ML estimates (not calculations)

When CoNi₇La₁₆O₃₂ in P2/m is calculated with ML-r2SCAN+U, the lead of parallel spins over the best other order is -73 meV per magnetic atom.

We ran ML-r²SCAN on Cr₂Ca₃Si₄O₁₄ in C2/c and found that its lead of parallel spins over the best other order is -5 meV per magnetic atom.

When Sn₂Cu₂Co₇Te₂As₅ in P3 is calculated with ML-r2SCAN+rVV10, the lead of parallel spins over the best other order is 0 meV per magnetic atom.

When Ti6V6O13 in C2221 is calculated with ML-r2SCAN+U+rVV10, the lead of parallel spins over the best other order is -172 meV per magnetic atom.